Te3Mo7PbO21 in P-1 | ML-r2SCANh | density: 5.76 g/cc
Sr2Pb3O8 in C2/m | ML-r2SCAN shifted to the HSE06 gap | optical anisotropy Δn in the long-wavelength limit: 0.065